compound & theory & remark & work of separation (WoS) [J/m²] \\
\hline
rhombohedral Ga2O3(10-11)/cubic C(111) interface & ML-r2SCAN+rVV10 & this method failed a lab check & 3.10 \\
Im-3m Li(110) on R-3m Pt2Te3(0001) & ML-r2SCAN+rVV10 & this method failed a lab check & 1.25 \\
tetragonal InGaP2(100) [zincblende (110)]/cubic BeSe(100) interface & ML-r2SCAN+rVV10 & this method failed a lab check & 0.73 \\
hexagonal Hf(0001)/tetragonal AgIn5Se8(001) interface & ML-r2SCAN+rVV10 & this method failed a lab check & 2.72 \\
hexagonal Nb3S4(10-10)/tetragonal SnO2(100) interface & ML-r2SCAN+rVV10 & this method failed a lab check & 1.74 \\
rhombohedral NaScO2(0001)/tetragonal CuGaSe2(110) interface & ML-r2SCAN+rVV10 & this method failed a lab check & 0.33 \\
rock-salt TbAs(100)/hexagonal Pt2Ge(10-11) interface & ML-r2SCAN+rVV10 & this method failed a lab check & 2.06 \\
bcc K(100)/tetragonal NbP(103) interface & ML-r2SCAN+rVV10 & this method failed a lab check & 1.11 \\
γ′-Cu3Al(001)/cubic SrZrO3(100) interface & ML-r2SCAN+rVV10 & this method failed a lab check & 1.43 \\
D022 NbGa3(101)/cubic Cs2SnCl6(111) interface & ML-r2SCAN+rVV10 & this method failed a lab check & 0.65 \\
R-3 ZnGeO3(0001) on Pm-3m NbIr3(111) & ML-r2SCAN+rVV10 & this method failed a lab check & 1.73 \\
P63/mmc MoTe2(0001) on Fm-3m CoSi2(111) & ML-r2SCAN+rVV10 & this method failed a lab check & 0.50 \\
tetragonal WSi2(101)/rock-salt ErAs(100) interface & ML-r2SCAN+rVV10 & this method failed a lab check & 1.53 \\
Cmcm TiSi2(010) on Pa-3 RuS2(100) & ML-r2SCAN+rVV10 & this method failed a lab check & 2.50 \\
D022 NbGa3(112)/pyrochlore La2Zr2O7(110) interface & ML-r2SCAN+rVV10 & this method failed a lab check & 0.83 \\
F-43m ZnTe(110) on Ia-3 Sc2O3(110) & ML-r2SCAN+rVV10 & this method failed a lab check & 0.46 \\
cubic LaSe(100)/enargite-type Cu3PSe4(010) interface & ML-r2SCAN+rVV10 & this method failed a lab check & 1.50 \\
orthorhombic CaCl2(010)/cubic CaO(100) interface & ML-r2SCAN+rVV10 & this method failed a lab check & 0.25 \\
monoclinic Ta2Se3(10-1)/rhombohedral B(01-12) interface & ML-r2SCAN+rVV10 & this method failed a lab check & 1.18 \\
monoclinic Pt3Si(110)/NiAs-type RhTe(10-11) interface, coincidence cell 4 & ML-r2SCAN+rVV10 & this method failed a lab check & 2.19 \\
Pm-3m ScPd3(100) on Fm-3m SnTe(100) & ML-r2SCAN+rVV10 & this method failed a lab check & 2.00 \\
cubic AgCl(100)/orthorhombic ScAlN2(110) [wurtzite (10-10)] interface, coincidence cell 3 & ML-r2SCAN+rVV10 & this method failed a lab check & 1.43 \\
tetragonal Ti5Se4(100)/rock-salt NdS(100) interface & ML-r2SCAN+rVV10 & this method failed a lab check & 0.74 \\
tetragonal BaTiO3(110)/orthorhombic AlGaN2(100) [wurtzite (11-20)] interface & ML-r2SCAN+rVV10 & this method failed a lab check & 1.76 \\
Fm-3m LaN(100) on I-42d CuGaSe2(101) & ML-r2SCAN+rVV10 & this method failed a lab check & 0.88 \\
rhombohedral Zr3O(10-11)/Sn3O(10-11) (P-31c) interface, coincidence cell 3 & ML-r2SCAN+rVV10 & this method failed a lab check & 2.76 \\
α-Ga(100)/cubic PrB6(111) interface & ML-r2SCAN+rVV10 & this method failed a lab check & 1.15 \\
P42/mnm TiO2(110) on Pnma MgB4(101), fit 2 & ML-r2SCAN+rVV10 & this method failed a lab check & 1.85 \\
orthorhombic Ca2Sn(001)/tetragonal Ca2ZnN2(001) interface & ML-r2SCAN+rVV10 & this method failed a lab check & 1.04 \\
tetragonal TaP(001)/chalcopyrite CuInTe2(103) interface & ML-r2SCAN+rVV10 & this method failed a lab check & 2.75 \\
rhombohedral Ti5Al2C3(0001)/perovskite KMgH3(100) interface & ML-r2SCAN+rVV10 & this method failed a lab check & 1.34 \\
tetragonal AgInSe2(110)/hexagonal ZnS(0001)A [4H polytype] interface & ML-r2SCAN+rVV10 & this method failed a lab check & 0.85 \\